All values below are estimates from a machine-learned model of what the named method would give, not calculations or measurements. Some random noise has been added.

The entry for interstitial O at the interface between PdSi (MnP type) and Ge(001) (remark: an idealized interface) records the ML-predicted r2SCAN dopant segregation energy (positive if the dopant prefers the semiconductor interior to every interface site) as -0.9 eV.
As for the Sc_i defect located at the Si(001)/amorphous Ta0.7La0.3O2.2 boundary (remark: an idealized interface; a learned potential made the glass), the bulk-to-interface transfer energy (dopant energy at the best interface site minus that in the semiconductor) with ML-predicted r2SCAN comes out at about -4.6 eV.
The short answer is that the ML-predicted r2SCAN bulk-to-interface transfer energy (dopant energy at the best interface site minus that in the semiconductor) for one Sn atom in place of a host Si atom at the Hf5Sn3/SiGe(001) interface (remark: an idealized interface) is -0.74 eV.
[ML-predicted r2SCAN] The interface segregation energy for a substitutional Ga atom located at the Ge(111)/YRh5 boundary (remark: an idealized interface) is about -0.4 eV.
